Estimated by a model fitted to DFT

| Formula | Symmetry | System | Functional | Remark | Result |
|---|---|---|---|---|---|
| HfZrO4 | Pc | Sc on Hf's site next to Te on O's site, an ordered alloy | ML-estimated HSE06 | shallow levels aren't counted | transition level above valence band (+3/+1) 1.58 eV |
| beta-Si3N4 | P63/m | Sr on Si's site next to interstitial Li | ML-HSE06 | - | binding energy (positive if they attract) (between neutral defects) 5.02 eV |
| Si | - | complex of Hf at a substitutional site and Sn at a substitutional site | ML-predicted HSE06 | - | binding energy (positive if they attract) (between neutral defects) -0.02 eV |
| monoclinic Ga<sub>2</sub>O<sub>3</sub> | - | complex of a substitutional Mg impurity at the Ga site and a substitutional Te impurity at the O site | estimated HSE06 | - | binding energy (positive if they attract) (Fermi level at the host's own trapped hole's level) 1.79 eV |
| 4H-SiC | P63mc | Mg on C's site next to Ti on Si's site | surrogate HSE06 | - | binding energy (positive if they attract) (Mg_C(-1) + Ti_Si(0) → Mg_C–Ti_Si(-1)) 0.94 eV |
| GaN | - | complex of a substitutional Cd impurity at the Ga site and a substitutional Zn impurity at the Ga site | ML-estimated HSE06 | - | binding energy (positive if they attract) (Cd_Ga(0) + Zn_Ga(-1) → Cd_Ga–Zn_Ga(-1)) 0.26 eV |
| alpha-Al<sub>2</sub>O<sub>3</sub> | R-3c | complex of a substitutional Ga impurity at the Al site and a substitutional La impurity at the Al site | ML-predicted HSE06 | - | binding energy (positive if they attract) (between neutral defects) 0.1 eV |
| m-ZrO<sub>2</sub> | - | complex of a substitutional Hf impurity at the Zr site and a substitutional Sb impurity at the Zr site | ML-estimated HSE06 | - | binding energy (positive if they attract) (Hf_Zr(0) + Sb_Zr(-1) → Hf_Zr–Sb_Zr(-1)) 0.01 eV |
| rhombohedral LaAlO<sub>3</sub> | R-3c | complex of a substitutional Mg impurity at the Al site and a substitutional Zr impurity at the La site | ML-estimated HSE06 | shallow levels aren't counted | transition level above valence band (+2/+1) 0.17 eV |
| GaP | - | interstitial As diffusion, charge state +3 | ML-estimated r2SCAN | - | migration barrier 1.48 eV |
| wurtzite BeO | - | complex of a substitutional Si impurity at the Be site and an interstitial H atom | ML-estimated HSE06 | - | binding energy (positive if they attract) (Si_Be(+2) + H_i(+1) → Si_Be–H_i(+3)) -1.62 eV |
| ZnO | - | Zn-vacancy-assisted migration of Zn-site Mo, charge state 0 | ML-r2SCAN | - | migration barrier 1.91 eV |
| diamond-cubic C | - | C-vacancy-assisted migration of C-site Pd, charge state 0 | ML-estimated r2SCAN | - | migration barrier 8.47 eV |
| CuAu-type In<sub>0.5</sub>Ga<sub>0.5</sub>As | - | complex of a substitutional Ca impurity at the Ga site and a substitutional Sr impurity at the In site, alloy with ordered site occupancy | ML-estimated HSE06 | - | binding energy (positive if they attract) (between neutral defects) -0.04 eV |
| HfO2 | Pca21 | W on Hf's site next to interstitial O | ML-HSE06 | - | binding energy (positive if they attract) (Fermi level at mid-gap) 1.11 eV |
| cubic Sc<sub>2</sub>O<sub>3</sub> | Ia-3 | complex of a substitutional Ga impurity at the Sc site and a substitutional N impurity at the O site | ML-HSE06 | - | binding energy (positive if they attract) (Ga_Sc(0) + N_O(+3) → Ga_Sc–N_O(+3)) 1.36 eV |
| argutite (GeO<sub>2</sub>) | - | complex of a substitutional C impurity at the O site and an interstitial Mn atom | surrogate HSE06 | shallow levels aren't counted | transition level below conduction band (+3/+2) 2.45 eV |
| hexagonal BN | - | complex of a substitutional In impurity at the B site and a substitutional Si impurity at the B site | surrogate HSE06 | - | binding energy (positive if they attract) (Fermi level at the valence band's top) -0.03 eV |
| InGaZnO4 | P2/m | Be on Zn's site next to Sr on In's site, an ordered alloy | surrogate HSE06 | shallow levels aren't counted | transition level above valence band (0/-1) 0.77 eV |
| tetragonal SnO | - | interstitial Hf diffusion, charge state +2 | ML-predicted HSE06 | - | migration barrier 1.33 eV |
| α-quartz SiO<sub>2</sub> | - | complex of a substitutional B impurity at the Si site and a substitutional Ga impurity at the O site | ML-HSE06 | shallow levels aren't counted | transition level above valence band (+1/0) 3.42 eV |
| bixbyite In2O3 | Ia-3 | Mo on In's site next to interstitial H | ML-HSE06 | - | binding energy (positive if they attract) (between neutral defects) -0.28 eV |
| HfSiO4 | I41/amd | Nb on Si's site next to interstitial H | ML-HSE06 | - | binding energy (positive if they attract) (Fermi level at mid-gap) -0.24 eV |
| antiferrodistortive SrTiO<sub>3</sub> | - | complex of a substitutional C impurity at the O site and a substitutional Mg impurity at the Ti site | surrogate HSE06 | - | binding energy (positive if they attract) (C_O(0) + Mg_Ti(-2) → C_O–Mg_Ti(-2)) -0.03 eV |
| cubic Y<sub>2</sub>O<sub>3</sub> | Ia-3 | complex of a substitutional Ga impurity at the Y site and an interstitial H atom | surrogate HSE06 | shallow levels aren't counted | transition level above valence band (+2/+1) 0.42 eV |
| rutile (TiO<sub>2</sub>) | - | complex of a substitutional N impurity at the O site and a substitutional P impurity at the Ti site | ML-HSE06 | - | binding energy (positive if they attract) (N_O(+7) + P_Ti(+1) → N_O–P_Ti(+8)) 0.56 eV |
| AlN | - | complex of a substitutional Nb impurity at the Al site and a substitutional Y impurity at the Al site | estimated HSE06 | shallow levels aren't counted | transition level above valence band (+2/+1) 2.96 eV |
| MgO | - | complex of a substitutional B impurity at the Mg site and a substitutional Zr impurity at the Mg site | surrogate HSE06 | shallow levels aren't counted | transition level above valence band (+1/0) 5.61 eV |
| GaSb | - | complex of a substitutional C impurity at the Ga site and an interstitial K atom | surrogate HSE06 | - | binding energy (positive if they attract) (Fermi level at the valence band's top) -0.08 eV |
| tungstenite (WS<sub>2</sub>) | P6<sub>3</sub>/mmc | complex of a substitutional O impurity at the S site and an interstitial N atom | ML-HSE06 | - | binding energy (positive if they attract) (O_S(0) + N_i(+1) → O_S–N_i(+1)) 0.48 eV |
| 2H-MoS<sub>2</sub> | P6<sub>3</sub>/mmc | complex of a substitutional Nb impurity at the Mo site and a substitutional Ni impurity at the Mo site | ML-predicted HSE06 | shallow levels aren't counted | transition level above valence band (-1/-2) 0.88 eV |
| zinc-blende SiGe | F-43m | Au on Si's site next to Sc on Si's site, an ordered alloy | estimated HSE06 | - | binding energy (positive if they attract) (Au_Si(-1) + Sc_Si(-1) → Au_Si–Sc_Si(-2)) -0.08 eV |